Surrogate-model predictions for materials that may not exist (not simulated directly)

formula, theory, remark, hole injection barrier [eV]
ScIr₂/GaN(101̄0), ML-r²SCAN with HSE06 band edges, this method failed a lab check, 2.1